Rough figures, taken from calculations and perturbed at random.

With the approximate HSE functional, the binding energy for (Zn_Si-Zn_Si)⁻ formed from Zn_Si⁻ + Zn_Si⁰ (positive if bound) for Zn on Si's site next to Zn on Si's site in diamond cubic Si (Fd-3m) works out to about 1.55 eV.
For F on O's site next to F on O's site in InGaZnO4 (P2/m, an ordered alloy), the binding energy for (F_O-F_O)²⁺ formed from F_O⁺ + F_O⁺ (positive if bound) expected from approximate r²SCAN is about -0.53 eV.
With exchange and correlation described by approximate HSE, the binding energy for EF = Ev + Eg/2 (positive if bound) for the Gaᵢ-Ca_Ga complex in beta-Ga₂O₃ is about 1.8 eV.
The approximate HSE result for the binding energy for EF = Ev + Eg/2 (positive if bound) of interstitial H next to interstitial H in rutile TiO2 (P42/mnm) (remark: sensitive to the host's soft mode) is about 0.1 eV.
If you need the binding energy for (Ga_Hf-Ta_Hf)⁻ formed from Ga_Hf⁻ + Ta_Hf⁰ (positive if bound) for the Ta_Hf-Ga_Hf complex in HfZrO₄ (Pc, monoclinic, modeled as an ordered alloy), approximate HSE gives about 0.41 eV.
In approximate PBE0, the binding energy for (La_Hf-P_Si)²⁻ formed from La_Hf⁻ + P_Si⁻ (positive if bound) associated with the P_Si-La_Hf complex in zircon-type HfSiO₄ is about -0.6 eV.
The predicted binding energy for (W_In-V_Ga)⁻ formed from W_In²⁺ + V_Ga³⁻ (positive if bound) for W on In's site next to a vacancy of Ga in InGaZnO4 (P2/m, an ordered alloy) (remark: W_In–v_Ga can rearrange into a lower defect; v_Ga can rearrange into a lower defect), using approximate PBE0, is 2.2 eV.
According to approximate HSE, the binding energy for n-type limit, EF = Ec (positive if bound) for a vacancy of O next to interstitial H in tetragonal SrTiO3 (I4/mcm) (remark: sensitive to the host's soft mode; the perfect host can distort, which the reference lacks; the atom fills the vacancy) equals about 1.9 eV.
For Sc on Ga's site next to a vacancy of N in wurtzite GaN (P63mc), we find the approximate HSE binding energy for (Sc_Ga-V_N)²⁺ formed from Sc_Ga⁰ + V_N²⁺ (positive if bound) to be about 0.25 eV.
Question: For Si on Hf's site next to a vacancy of O in monoclinic HfO2 (P21/c) (remark: some electrons of Si_Hf(-2) may be the host's own), what is the binding energy for (Si_Hf-V_O)²⁻ formed from Si_Hf²⁻ + V_O⁰ (positive if bound) in approximate r²SCAN? Answer: about 1.20 eV.
Approximate r²SCAN | the Oᵢ-Al_Si complex in Si | binding energy for (Al_Si-Oᵢ)⁻ formed from Al_Si⁻ + Oᵢ⁰ (positive if bound) | about -0.20 eV
